Within ML-r²SCAN, Ca4TiAs4 (No. 137) is found to have a bulk modulus B_0 of 52 GPa.
Within an ML model of the study of a defect (r²SCAN+rVV10, against HSE06's band edges), Ge on Te's site in CdZnTe2 (I-42d) (remark: further charges may be stable) is found to have a defect formation energy E_f (E_F at midgap, most favorable chemical potentials) of 1.77 eV.
Y5Tc2O12 (No. 12) was studied in ML-r²SCAN, where its hole effective mass m_h* equals 7.1 m0.
Within ML-r²SCAN+U, the Mn–Pd exchange defect in MnNi3Pd4O8 (No. 71) (charge: 0) is found to have an antisite pair formation energy (nearby sites) of 0.70 eV.